VPb2EuO7 in Pmm2, no. 25
functional: ML-hybrid DFT (HSE06)
predicted band gap: 0.79 eV

Rh(001) on WO3(001) (monoclinic tungsten trioxide structure)
functional: ML-r²SCAN+rVV10 with HSE06 band edges
electron barrier: 0.27 eV

GaAs(001) with a Pt3Zn overlayer
functional: ML-r²SCAN with HSE06 band edges
remark: this method failed a lab check
electron barrier: 0.69 eV

Cu3V5 in I4/mcm, no. 140
functional: ML-DFT (r2SCAN)
predicted band gap: 0.00 eV